Calculated results with some random noise added

According to approximate hybrid DFT (HSE06), an Al–In defect pair (Al_Si–In_Si) in Si (silicon) has a binding energy (positive if they attract) (between neutral defects) of 0.51 eV. At the approximate hybrid DFT (HSE06) level, an Y–Y defect pair (Y_Zr–Y_Zr) in ordered Hf0.5Zr0.5O2 (space group Pc, #7) (an ordered alloy) shows a binding energy (positive if they attract) (Fermi level at mid-gap) of -0.08 eV.